However they are worded, all statements below give machine-learned estimates of the named method's results, not calculations or measurements. Some random noise has been added.

Applied to substitutional Mg on the Si site at the plane of contact between Cu and Si(111) (remark: an idealized interface), surrogate r2SCAN gives the interfacial segregation energy (energy at the preferred interface site, taking the semiconductor interior as zero) as -3.20 eV.
Property: minimum segregation energy (interface minus semiconductor interior, at the most favourable site); system: an interstitial Au atom at the interface of Si(001) with an overlayer of Co (remark: an idealized interface); surrogate r2SCAN value: about -2.19 eV.
The surrogate r2SCAN result for the dopant segregation energy (best interface site relative to the semiconductor interior, negative if the interface is preferred) of one In atom in place of a host Si atom at the Si(111) face beneath a layer of V3B2 (relaxed from COD 1510850) (remark: an idealized interface) is -1.30 eV.
Turning to an interface between Al and Ge(001) containing As at a site normally held by Ge (remark: an idealized interface), the surrogate r2SCAN interfacial segregation energy (energy at the preferred interface site, taking the semiconductor interior as zero) amounts to -1.12 eV.
